{"compound": "Ba14Mg4InCu15", "space_group": "Amm2", "method": "ML-r²SCAN", "best-axis ρλ [×10⁻¹⁶ Ω m²]": 30.1}
{"compound": "TiIr₅", "space_group": "No. 191", "method": "ML-r²SCAN", "best-axis ρλ [×10⁻¹⁶ Ω m²]": 6.00}
{"compound": "Ca5Pt2", "space_group": "Ibam", "method": "ML-r²SCAN", "best-axis ρλ [×10⁻¹⁶ Ω m²]": 24.6}
{"compound": "TaNi7Sb2As2", "space_group": "Pmmn", "method": "ML-r²SCAN", "best-axis ρλ [×10⁻¹⁶ Ω m²]": 10.9}
{"compound": "Y2PdRh4B3", "space_group": "P-4m2", "method": "ML-r²SCAN", "best-axis ρλ [×10⁻¹⁶ Ω m²]": 16.6}
{"compound": "CuCaIn", "space_group": "No. 62", "method": "ML-r²SCAN", "best-axis ρλ [×10⁻¹⁶ Ω m²]": 16.8}
{"compound": "Ge5Te24As6Ru10", "space_group": "Pmm2", "method": "ML-r2SCAN+rVV10", "best-axis ρλ [×10⁻¹⁶ Ω m²]": 80}
{"compound": "ordered Hf₀.₅Zr₀.₅Ir₂Zn", "space_group": "No. 71", "method": "ML-r²SCAN", "best-axis ρλ [×10⁻¹⁶ Ω m²]": 49.8}